Machine-learning estimates for possibly hypothetical materials (not simulated directly):

Calculations on V on Mg's site in MgBeSn2As4 (space group I-4) with an ML model of the study of a defect (r²SCAN+rVV10, against HSE06's band edges) (remark: further charges may be stable) yield a ΔE$_f$ of the defect at midgap under optimal growth conditions for its formation of 1.24 eV.

With ML-r²SCAN, we obtain for BeMg$_{12}$S$_{13}$ (space group No. 146) a high-frequency dielectric constant of 3.93.

Calculations on AlAs0.25Sb0.75/Hg0.25Cd0.1875Mg0.5625S on AlAs0.625Sb0.375(001) with ML-HSE06 + SOC (remark: this method failed a lab check) yield a valence band step from Hg$_{0.25}$Cd$_{0.1875}$Mg$_{0.5625}$S to AlAs$_{0.25}$Sb$_{0.75}$ of 1.88 eV.

With ML-r²SCAN+rVV10, we obtain for PbFCl-type LaSF(001)/trigonal La$_2$O$_2$S(0001) (remark: this method failed a lab check) an interfacial work of separation of 0.98 J/m^2.

Calculations on the Ru/CdS(10-10) interface with ML-r²SCAN yield an interface energy per unit area of 1.47 J/m^2.

With ML-r²SCAN, we obtain for the (110) surface of Al2HfO5 (space group Cmcm) (from the bulk band edges) an ionization potential of 7.10 eV.

Calculations on paired Eu-on-Pt and Pt-on-Eu antisites in C15 Pt$_2$Eu (charge: 0) with ML-r²SCAN yield an energy required to interchange two atoms on nearby lattice sites of 3.80 eV.

Calculations on N on O's site in Li3Zn2SbO6 (space group C2/m) with ML-r²SCAN with HSE06 band edges (remark: further charges may be stable) yield a trap level E$_t$ − E$_v$ (0/+) of 1.11 eV.

With ML-HSE, we obtain for ordered Rb$_{1.5}$K$_{0.5}$PbS$_3$ (space group No. 2) an estimated electronic band gap of 2.36 eV.

Calculations on amorphous B0.7Ga0.3O1.5 on GaN with ML-r²SCAN with hybrid band edges (remark: a learned potential made the glass; this method failed a lab check) yield an electron tunneling barrier of 2.97 eV.

With ML-r²SCAN, we obtain for Sn$_2$CoZnEu$_2$ (space group No. 160) an estimated electronic band gap of 0.00 eV.

With ML-r²SCAN, we obtain for Cr3Rh on amorphous Al2O3 (remark: a learned potential made the glass) a work of adhesion W$_{ad}$ for rigid separation of 2.14 J/m^2.

With ML-r²SCAN with hybrid band edges, we obtain for the GaN–Sc$_{0.6}$Tb$_{0.4}$O$_{1.5}$ interface (remark: a learned potential made the glass; this method failed a lab check; 4f levels left out) an electron tunneling barrier of 1.56 eV.

With ML-r²SCAN, we obtain for Ca$_3$PN (space group No. 221) an ε(0) of 41.4.

Calculations on Si0.75Ge0.125Sn0.125/Si0.96875Ge0.03125 on Ge(110) with ML-HSE06 + SOC (remark: this method failed a lab check) yield a valence band step from Si$_{0.96875}$Ge$_{0.03125}$ to Si$_{0.75}$Ge$_{0.125}$Sn$_{0.125}$ of 0.18 eV.

Calculations on amorphous Si20Bi16Ge19Te45 with ML-r²SCAN+rVV10 (remark: a learned potential made the glass) yield a mass density (ρ) of 5.23 g cm⁻³.